Estimates for ideal, clean interfaces

formula; functional; remark; work of separation [J/m²]
Ir(001) on LaScO3(010) (orthorhombic perovskite structure); estimated r²SCAN+rVV10; this method failed a lab check: a work of adhesion's change between two substrates; 1.61
rhombohedral CdCl2(0001)/tetragonal Ag2BaGeS4(100); estimated r²SCAN+rVV10; -; 0.22
orthorhombic SrCaSn(001)/rhombohedral YOF(0001); estimated r²SCAN+rVV10; -; 0.47
tetragonal VNi3(101)/zinc-blende AlSb(110); estimated r²SCAN+rVV10; this method failed a lab check: work of separation; 3.29
trigonal SiTe2(0001)/tetragonal BaSe3(100); estimated r²SCAN+rVV10; this method failed a lab check: work of separation; 0.24
P-62m TaN(10-10) on P-62m Pt2Ge(10-10); estimated r²SCAN+rVV10; -; 3.64
Rh(001) bonded to VN(001); estimated r²SCAN+rVV10; this method has passed no lab check, and failed one on pairs that react; 2.9
P6222 NbGe2(10-11) on P4/nmm ZrSiSe(001); estimated r²SCAN+rVV10; -; 0.79
RuAl(110) bonded to Sn-ended Zr2SnC(0001); estimated r²SCAN+rVV10; this method has passed no lab check, and failed one on pairs that react; 3.29
P-421c Pd4S(110) on Fm-3m SrSe(100); estimated r²SCAN+rVV10; this method failed a lab check: work of separation; 1.49
TiSi2(010) [Fddd]/tetragonal TaP(001); estimated r²SCAN+rVV10; -; 4.12
Al(111) bonded to WSi2(110); estimated r²SCAN+rVV10; this method has passed no lab check, and failed one on pairs that react; 2.84
orthorhombic TiSi(001)/wurtz-stannite Cu2HgSiSe4(110); estimated r²SCAN+rVV10; this method failed a lab check: work of separation; 1.19
I4/mcm Ta2Ni(211) on Im-3m Ta(110); estimated r²SCAN+rVV10; -; 4.95
Pmn21 Ag3PS4(010) on R-3m RbLaO2(0001); estimated r²SCAN+rVV10; -; 0.35
cubic LuPd(111)/rhombohedral RbDyS2(0001); estimated r²SCAN+rVV10; this method failed a lab check: work of separation; 0.4
orthorhombic ZrPtGe(100)/perovskite KMgH3(100); estimated r²SCAN+rVV10; this method failed a lab check: work of separation; 0.86
hexagonal Ti2AlC(0001)/tetragonal Bi2O2Te(112); estimated r²SCAN+rVV10; this method failed a lab check: work of separation; 4.38
rhombohedral Cs2O(0001)/tetragonal K2PtCl4(100); estimated r²SCAN+rVV10; -; 0.33
L12 HfIr3(111)/rhombohedral ZnSnF6(01-12); estimated r²SCAN+rVV10; this method failed a lab check: work of separation; 0.95
C2/m As2Te3(100) on P4/nmm TmOI(001); estimated r²SCAN+rVV10; -; 0.2
fcc Cu(111)/rutile RuO2(100); estimated r²SCAN+rVV10; -; 2.03
rhombohedral MnTiO3(0001)/cubic BaF2(111); estimated r²SCAN+rVV10; -; 0.79
cubic YPt3(111)/tetragonal AlInP2(100) [zincblende (110)]; estimated r²SCAN+rVV10; this method failed a lab check: work of separation; 2.21
tetragonal LuPO4(110)/cubic CuBr(110); estimated r²SCAN+rVV10; -; 0.17
fcc Pd(110)/cubic AlP(110); estimated r²SCAN+rVV10; this method failed a lab check: work of separation; 3.43
tetragonal FePd(001)/antifluorite Li2O(111); estimated r²SCAN+rVV10; this method failed a lab check: work of separation; 1.3
R-3m Bi(01-12) on Pm-3m ScAl3(111); estimated r²SCAN+rVV10; -; 1.35
Co(0001) bonded to Ta2C(01−12); estimated r²SCAN+rVV10; this method has passed no lab check, and failed one on pairs that react; 3.96
P63/mcm Mn5Ge3(10-10) on P4/nmm WO3(001); estimated r²SCAN+rVV10; this method failed a lab check: work of separation; 1.05
orthorhombic perovskite NaMgF3(001)/rhombohedral MoS2(0001); estimated r²SCAN+rVV10; -; 0.24
cubic SrZrO3(110)/α-Nd2S3(101); estimated r²SCAN+rVV10; -; 0.9